At the ML-PBEsol+SOC level, BaZn₂Al₂ in P4/nmm, #129 shows a resistivity at 300 K of 21 μΩ cm.

According to ML-r2SCAN meta-GGA, Li₂CuSb in P6₃/mmc, #194 has a resistivity at 300 K of 36 μΩ cm.

At the ML-r2SCAN meta-GGA level, Ti₅Se₄ in I4/m, #87 shows a resistivity at 300 K of 129 μΩ cm.

According to ML-r2SCAN meta-GGA, AuAl₂ in I4/mcm, #140 has a resistivity at 300 K of 8 μΩ cm.

At the ML-DFT (PBEsol) level, CoNi in P4/nmm, #129 shows a resistivity at 300 K of 2.1 μΩ cm.

At the ML-PBEsol+SOC level, LuGa2 in Fd-3m shows a resistivity at 300 K of 27 μΩ cm.

At the ML-r2SCAN meta-GGA level, Y₃ZnS₂ in Immm, #71 shows a resistivity at 300 K of 42 μΩ cm.

According to ML-DFT (PBEsol), EuVSn2 in Cmcm has a resistivity at 300 K of 83 μΩ cm.

At the ML-r2SCAN meta-GGA level, ErFe₂Ge₂ in I4/mmm, #139 shows a resistivity at 300 K of 23 μΩ cm.

At the ML-PBEsol+SOC level, Hf₂Zr₂GePb in P2₁2₁2, #18 shows a resistivity at 300 K of 53 μΩ cm.

At the ML-r2SCAN meta-GGA level, Ag8Zn4Ga in C2/m shows a resistivity at 300 K of 8 μΩ cm.

According to ML-r2SCAN meta-GGA, CaZnGa in C2/m, #12 has a resistivity at 300 K of 26 μΩ cm.

At the ML-r2SCAN meta-GGA level, ZrTi2S in P2 shows a resistivity at 300 K of 104 μΩ cm.

According to ML-PBEsol+SOC, YW in Cmmm, #65 has a resistivity at 300 K of 48 μΩ cm.

At the ML-r2SCAN meta-GGA level, Ni2Ga9 in P21/c shows a resistivity at 300 K of 29 μΩ cm.

According to ML-r2SCAN meta-GGA, ScTiGeN in R-3m, #166 has a resistivity at 300 K of 34 μΩ cm.

According to ML-DFT (PBEsol), Y₃ScCr₄Si₈ in R-3m, #166 has a resistivity at 300 K of 131 μΩ cm.

At the ML-r2SCAN meta-GGA level, Nb₄As₃ in I-43d, #220 shows a resistivity at 300 K of 118 μΩ cm.

According to ML-r2SCAN meta-GGA, ErHg in Pm-3m, #221 has a resistivity at 300 K of 28 μΩ cm.

According to ML-DFT (PBEsol), Ce₁₀Gd₃V₃Si₉ in Amm2, #38 has a resistivity at 300 K of 179 μΩ cm.

According to ML-DFT (PBEsol), MgAg in P4/nmm, #129 has a resistivity at 300 K of 4.0 μΩ cm.

At the ML-r2SCAN meta-GGA level, Hf₃ZrZn₂ in I4mm, #107 shows a resistivity at 300 K of 45 μΩ cm.

At the ML-r2SCAN meta-GGA level, SmIrIn₂ in Cmcm, #63 shows a resistivity at 300 K of 35 μΩ cm.

At the ML-r2SCAN meta-GGA level, LiMgTa in P4₁2₁2, #92 shows a resistivity at 300 K of 35 μΩ cm.